# Predictions of a model fitted to DFT for real and hypothetical materials (not first-principles results)

With ML-r2SCAN+rVV10, we obtain for Sb(0001) on LaAlO3(10−14) (rhombohedral perovskite structure) (remark: this method failed a lab check) an ideal work of separation (W_sep) of 0.39 J m-2.